| Formula | Symmetry | Theory | Predicted band-gap energy [eV] |
|---|---|---|---|
| Na2CaF4 | No. 14 | ML-HSE06 hybrid DFT | 8.8 |
| Ba2La5NbSi3As14 | No. 62 | ML-HSE06 hybrid DFT | 0.1 |
| ZrTiMnCoSe10 | No. 156 | ML-HSE06 hybrid DFT | 0.0 |
| Ru7Nb9O32 | Fmm2 | ML-HSE06 hybrid DFT | 0.0 |
| lead metastannate (PbSnO3) | No. 161 | ML-HSE06 hybrid DFT | 3.5 |
| potassium nitrate (KNO3) | No. 59 | ML-HSE06 hybrid DFT | 5.1 |
| SrCrO3 | P21/c | ML-HSE06 hybrid DFT | 2.2 |
| B5H4Au2C5Se4N4 | No. 14 | ML-HSE06 hybrid DFT | 1.7 |